Ru (space group P63/mmc, No. 194), Ag as a dilute alloying solute by ML-r2SCAN -> heat of solution from its element 2.03 eV
PbSnTe2 (space group R3m, No. 160), tellurium-site antimony (Sb_Te) by ML-r2SCAN+rVV10 with HSE06 band edges (remark: further charges may be stable) -> transition level above valence band (0/-1) 0.00 eV
Gd2W4O15 (space group P-1, No. 2) by ML-r2SCAN -> electron effective mass 9.0 electron masses
Ca3P4 (space group Fdd2, No. 43), (100) face, from the bulk band edges by ML-HSE06 -> ionization energy 4.29 eV